Neural-network predictions for materials that may not exist (not first-principles results)

Calculations on Ti4MnCo in C2/m with ML-r2SCAN yield an ωp of 3.28 eV.
Calculations on monoclinic Sr2NdCu2Si8Rh8 in P2/m with ML-r2SCAN yield an ωp of 3.40 eV.
Calculations on monoclinic La4ThTiSnPd in P2 with ML-r2SCAN yield an ωp of 1.98 eV.
Calculations on I4CoPd in Cm with ML-r2SCAN yield an ωp of 1.61 eV.
With ML-r2SCAN, we obtain for orthorhombic Ti3VRh2 in Cmmm an unscreened plasma frequency ωp from the r²SCAN functional of 2.91 eV.
With ML-r2SCAN, we obtain for ZrIn2Pt5 in Fmmm an ωp of 3.55 eV.
With ML-r2SCAN, we obtain for trigonal Sc2Zn8SbPt2 in P-31m an ωp of 3.81 eV.
Calculations on Mg2Pd5P in Pbam with ML-r2SCAN yield an ωp of 3.36 eV.
With ML-r2SCAN, we obtain for rhombohedral Zr16Nb3N19 in R-3 an ωp of 5.03 eV.
With ML-r2SCAN, we obtain for trigonal YTaPt2 in P3m1 an unscreened plasma frequency ωp from the r²SCAN functional of 3.33 eV.
Calculations on orthorhombic VMnAs2 in Pnnm with ML-r2SCAN yield an ωp of 2.75 eV.
Calculations on monoclinic La3NiPt in C2/m with ML-r2SCAN yield an ωp of 2.45 eV.
With ML-r2SCAN, we obtain for orthorhombic Sc6CuAu5 in Cmmm an ωp of 4.74 eV.
Calculations on Lu3Cr6NiPt in Immm with ML-r2SCAN yield an ωp of 2.00 eV.
Calculations on triclinic Ti2AlIn5Si5Ni in P1 with ML-r2SCAN yield an ωp of 3.11 eV.
With ML-r2SCAN+rVV10, we obtain for orthorhombic CaZnSb2 in Pnma an ωp of 1.06 eV.
Calculations on rhombohedral Ba4Ac8Ca in R-3m with ML-r2SCAN yield an ωp of 1.65 eV.
Calculations on hexagonal SrY3Cu2Au6 in P-6 with ML-r2SCAN yield an ωp of 3.97 eV.
With ML-r2SCAN, we obtain for monoclinic Ca3Hf4Zr2Ag4 in P21/m an ωp of 2.13 eV.
With ML-r2SCAN, we obtain for orthorhombic YCuAg2 in Cmcm an ωp of 4.45 eV.
With ML-r2SCAN, we obtain for monoclinic Ce3HoCu3Si3Ni8 in P21/m an ωp of 2.12 eV.
With ML-r2SCAN, we obtain for YSc2Ir in Immm an ωp of 3.46 eV.
With ML-r2SCAN, we obtain for KSr3 in P321 an ωp of 2.01 eV.
With ML-r2SCAN, we obtain for tetragonal Sc2PtBe8 in P4/mmm an ωp of 4.28 eV.
Calculations on trigonal Ca7In3Cu3Ni in P-3m1 with ML-r2SCAN yield an ωp of 3.52 eV.
With ML-r2SCAN, we obtain for Fe5Ca4 in I4/mmm an ωp of 2.65 eV.
Calculations on trigonal BaAl(PO4)2 in P-3m1 with ML-r2SCAN yield an ωp of 1.19 eV.
With ML-r2SCAN, we obtain for orthorhombic Sc2Ti2Zn4Ga12Ir in Cmmm an ωp of 3.65 eV.
Calculations on hexagonal VSb in P-6m2 with ML-r2SCAN yield an ωp of 1.34 eV.
Calculations on LuMn3Ga2 in P63/mmc with ML-r2SCAN yield an ωp of 2.66 eV.
With ML-r2SCAN, we obtain for orthorhombic Zr3N in Cmme an ωp of 2.67 eV.
Calculations on rhombohedral SrLa3Sc in R3 with ML-r2SCAN yield an ωp of 1.69 eV.